1. CHo3Mo3 (No. 227): ML-r²SCAN interband imaginary permittivity ε″ at 0.75 eV 49.1
2. BrClI4Li3Na3 (No. 71): ML-r2SCAN+rVV10 shifted to the HSE06 gap direct optical absorption coefficient α at λ = 589 nm 0.0 per μm